Machine-learning estimates, not calculations

ML-estimated r2SCAN+rVV10 predicts that MnPt(001) on top of TaO<sub>2</sub>(100) has a work of interfacial separation of 2.2 J m⁻².
ML-estimated r2SCAN+rVV10 gives Pm-3m CoGa(110) on P-3m1 Co2AlSi2(11-20) a work of interfacial separation of 3.1 J m⁻².